The following values are all machine-learning estimates of the named functional's results, rather than calculations or measurements. Some random noise has been added.

The short answer is that the surrogate r2SCAN dopant segregation energy for an extra Sc atom between lattice sites at the interface that Si(001) forms with Ta2C (remark: an idealized interface) is -2.7 eV.
The value we adopt for the surrogate r2SCAN best-site segregation energy (interface minus semiconductor interior) of Te on the Si sublattice at the boundary between Si(111) and a film of W (bcc) (remark: an idealized interface) is -1.65 eV.
Turning to the F_S substitutional defect in the first coordination shell of an interstitial Mn atom in WS2 (P63/mmc), the surrogate HSE06 pair dissociation energy (energy needed to split the neutral pair into isolated neutral defects) amounts to 0.33 eV.
Result for the P_O substitutional defect as a nearest neighbour of one Sn atom in place of a host La atom in rhombohedral LaAlO3 (remark: all defects neutral), surrogate HSE06 level, defect-defect binding energy: 4.72 eV.
Density functional theory with surrogate HSE06 puts the pairing energy (isolated neutral defects minus neutral pair, positive if bound) for an interstitial Cr atom paired with the W interstitial at nearest-neighbour distance in α-Al2O3 at -0.7 eV.
We consider the 1NN complex of an interstitial vanadium atom with S substituting for P in InP (remark: all defects neutral), for which the surrogate HSE06 binding energy is 0.4 eV.
Applied to Ta2C(01-11) (anti-CdI2 structure) covered first with 1.9 N atoms per square nanometre and then with CuAu(101) (remark: this method has passed no lab check, and failed one on pairs that react), surrogate r2SCAN+rVV10 gives the film-substrate work of separation (including relaxation, with the impurity remaining on the surface where it is more stable) as 2.4 J/m2.
Entry for an extra Cu atom between lattice sites and interstitial Zr on neighbouring sites in SiGe (F-43m): surrogate HSE06 defect-pair binding energy (all species neutral, positive for attraction) = 0.7 eV.
